All results below come from a machine-learned surrogate that estimates what the named method would give; none is a calculation or measurement. Some random noise has been added.

Checked the surrogate r2SCAN segregation energy per atom (most stable interface position minus a position inside the semiconductor) for a single aluminum interstitial where Tl meets Si(001) (remark: an idealized interface) and got -2.1 eV.
The surrogate r2SCAN+rVV10 data give the work of separation (relaxed separated slabs minus the joined interface, per unit area, with the impurity on its preferred side) for Cu(111)/La<sub>2</sub>SiO<sub>5</sub>(100) (X1 oxyorthosilicate type) with 0.17 ML of boron between film and substrate (remark: this method failed a lab check: a work of adhesion's change between two substrates) as 1.18 J m-2.
Within the surrogate HSE06 approximation, the binding energy of the complex (positive = bound) for neutral pair from neutral constituents for a nearest-neighbor Ge_In–P_O pair in cubic In2O3 takes the value 0.5 eV.
The surrogate r2SCAN separation energy per unit area (after relaxation, impurity kept on the side that minimizes the energy) for the Pt(001)/In<sub>2</sub>O<sub>3</sub>(0001) (corundum structure) stack with hydrogen impurities at 3.8e14 cm⁻² between the layers (remark: not checked against measurements) is 0.8 J m-2.
According to surrogate HSE06, the capture energy (drop in energy on adding one neutral interstitial to the neutral cluster) for aluminum at an interstitial site added to a single Se2V defect in Si (silicon) equals about 3.65 eV.
For the defect in Ge made by adding the nitrogen interstitial to a monovacancy with four In substituted in its first shell (remark: all defects neutral), the binding energy of the added interstitial at the surrogate HSE06 level of theory is 3.9 eV.
In this work, the binding energy E$_b$ for neutral pair from neutral constituents (energy released on pairing) for H on Si's site next to Ta on Ge's site in zinc-blende SiGe (F-43m, an ordered alloy) at the surrogate HSE06 level is 2.7 eV.
In the surrogate r2SCAN description of one tungsten atom in an interstitial position where Ir (fcc) meets Si(110) (remark: an idealized interface), the dopant segregation energy (positive if the dopant prefers the semiconductor interior to every interface site) is -2.8 eV.
Based on surrogate HSE06, the binding energy E_b (neutral pair from neutral constituents, > 0 is attractive) for Au on Ga's site next to Cu on Ga's site in wurtzite GaN (P63mc) is estimated at 1.1 eV.
At the surrogate r2SCAN+rVV10 level, the relaxed separation work for Re(0001) on La<sub>2</sub>SiO<sub>5</sub>(-101) (X1 oxyorthosilicate type) with an amount of oxygen equivalent to 3/4 ML where the two meet (remark: this method failed a lab check: a work of adhesion's change between two substrates) is 0.6 J m-2.
With the surrogate HSE06 functional, the pair binding energy (neutral pair from neutral constituents, positive = bound) for a pair made of a Ta interstitial defect and a Sc interstitial defect in A-lanthanum oxide works out to about 0.2 eV.
Entry for the Au–Al complex (Au_{i}–Al_{Ge}) in Ge: surrogate HSE06 binding energy (positive if they attract) (between neutral defects) = 1.2 eV.
The surrogate HSE06 value of the E_bind (isolated defects minus complex) for neutral pair from neutral constituents for substitutional Na adjacent to interstitial Hf in silicon-I is 2.87 eV.
Going by surrogate r2SCAN, the relaxed adhesion energy (work per area to split the interface, minimized over which surface keeps the impurity) for Co(0001) on HfO<sub>2</sub>(001) (tetragonal zirconia structure) with 0.21 ML of fluorine trapped beneath the film (remark: not checked against measurements) should be 1.6 J m-2.
Next is a defect pair of an interstitial chlorine atom and bromine on the carbon site in 3C-silicon carbide, where surrogate HSE06 puts the pair binding energy (neutral defects, positive means attraction) at 1.6 eV.
